Machine-learning estimates, not calculations

estimated r²SCAN+rVV10 gives V(110) (Im-3m)/Ni3Ge(100) (Pm-3m) a work of separation W_sep of 6.29 J/m². estimated r²SCAN+rVV10 gives Ir(111) (Fm-3m)/ZrN(100) (Fm-3m) a work of separation W_sep of 3.71 J/m². estimated r²SCAN+rVV10 gives ThGe(100) (Fm-3m)/YZn(100) (Pm-3m) a work of separation W_sep of 2.05 J/m². estimated r²SCAN+rVV10 predicts that LaNi2(110) (Fd-3m)/ZrO2(110) (Fm-3m) (remark: this method failed a lab check: work of separation) has a work of separation W_sep of 2.01 J/m². estimated r²SCAN+rVV10 gives V(110) (Im-3m)/WC(10-11) (P-6m2) a work of separation W_sep of 5.41 J/m². estimated r²SCAN+rVV10 predicts that the IrO2(110)/Ca(111) interface (remark: this method has passed no lab check, and failed one on pairs that react) has a work of separation W_sep of 4.51 J/m². estimated r²SCAN+rVV10 gives Ca2Ta2O7(110) (Fd-3m)/SrZrO3(110) (Pm-3m) a work of separation W_sep of 1.2 J/m². estimated r²SCAN+rVV10 gives Pm-3m LuPd(110) on P4/mmm FePt(100) a work of separation W_sep of 3.61 J/m². estimated r²SCAN+rVV10 predicts that Fm-3m ZrB12(111) on I4/mmm Y2BiO2(001) has a work of separation W_sep of 3.88 J/m². estimated r²SCAN+rVV10 predicts that I4/mmm Pt2Si(100) on R-3m BaGeF6(01-12) (remark: this method failed a lab check: work of separation) has a work of separation W_sep of 0.5 J/m². estimated r²SCAN+rVV10 predicts that P-6m2 MoP(10-10) on Fm-3m PaN(100) has a work of separation W_sep of 2.95 J/m². estimated r²SCAN+rVV10 gives Co(0001) on RhSi(110) (FeSi structure) (remark: this method has passed no lab check, and failed one on pairs that react) a work of separation W_sep of 3.38 J/m². estimated r²SCAN+rVV10 gives TaB(010) (Cmcm)/HfB12(100) (Fm-3m) a work of separation W_sep of 5.06 J/m². estimated r²SCAN+rVV10 gives NbSb2(001) (C2/m)/BN(110) (F-43m) (remark: this method failed a lab check: work of separation) a work of separation W_sep of 1.87 J/m². estimated r²SCAN+rVV10 predicts that NiO(100) (Fm-3m)/MgRh2O4(100) (Fd-3m) has a work of separation W_sep of 1.69 J/m². estimated r²SCAN+rVV10 gives V(110) (Im-3m)/InGaO3(10-12) (P6_3/mmc) (remark: this method failed a lab check: work of separation) a work of separation W_sep of 4.35 J/m². estimated r²SCAN+rVV10 gives Fm-3m CdO(100) on Fm-3m Tl2PtCl6(110) a work of separation W_sep of 0.35 J/m². estimated r²SCAN+rVV10 gives Fd-3m YIr2(110) on Pm-3m HfIr3(110) a work of separation W_sep of 5.61 J/m². estimated r²SCAN+rVV10 predicts that YH2(111) (Fm-3m)/MoTe2(0001) (P6_3/mmc) (remark: this method failed a lab check: work of separation) has a work of separation W_sep of 0.76 J/m². estimated r²SCAN+rVV10 gives K(111) (Im-3m)/NbB(111) (Cmcm) a work of separation W_sep of 1.05 J/m². estimated r²SCAN+rVV10 gives WSe2(0001) (P6_3/mmc)/SiS2(010) (Ibam) a work of separation W_sep of 0.23 J/m². estimated r²SCAN+rVV10 predicts that I4/mcm Ir3Si(101) on P-31m CaSb2O6(11-20) (remark: this method failed a lab check: work of separation) has a work of separation W_sep of 2.22 J/m². estimated r²SCAN+rVV10 predicts that Cu2ZnSnS4(100) (I-4)/CaMoO4(001) (I4_1/a) has a work of separation W_sep of 0.44 J/m². estimated r²SCAN+rVV10 gives Pnma PtSi(101) on P-6m2 ZrTe(10-11) a work of separation W_sep of 2.51 J/m².